Surrogate-model predictions

Q: What does ML-r2SCAN+rVV10 give for Fe3O4(110) with a LaSn3(110) overlayer?
A: The work of separation is 1.6 J/m².

Q: What does ML-r2SCAN+rVV10 give for P3121 GaAsO4(0001) on R-3m YOF(0001)?
A: The work of separation is 0.9 J/m².